ML estimates for known or invented materials.

Formula, Symmetry, Method, Bare Drude plasma energy [eV]
rubidium copper fluoride Rb3CuF7, "P4/mbm, no. 127", ML-r²SCAN, 0.93
lanthanum yttrium germanide LaY3Ge3, "P-62m, no. 189", ML-r²SCAN, 1.20
cesium sodium silicide CsNa2Si17, "Fmm2, no. 42", ML-r²SCAN, 2.66
In3GaNiGe4Se4, "R3m, no. 160", ML-r²SCAN, 1.55
BaCaPd intermetallic, "P21/m, no. 11", ML-r²SCAN, 2.16
zirconium cobalt copper germanide Zr3CoCuGe4, "P2/m, no. 10", ML-r²SCAN, 2.24
LaPdSn2 intermetallic, "Cmcm, no. 63", ML-r²SCAN, 4.12
Sr2Ni2Cu intermetallic, "Immm, no. 71", ML-r²SCAN, 3.57
NiIn5 intermetallic, "I4/mcm, no. 140", ML-r²SCAN, 4.84
Ti6NbGe2, P-62m, ML-r²SCAN, 2.01
nickel iridium boride Ni13Ir8B8, "P-31m, no. 162", ML-r²SCAN, 2.95
Ho6Si7Ni19Pt3, R-3m, ML-r²SCAN, 2.59
FeCo4Zn2 intermetallic, "Cmmm, no. 65", ML-r²SCAN, 6.13
Ba2Zn3Bi, R-3m, ML-r²SCAN, 3.77
V3MnTi2, P4/mmm, ML-r²SCAN, 3.99
Sr2Ca2Ac3Sn17 intermetallic, "P-3m1, no. 164", ML-r²SCAN, 3.53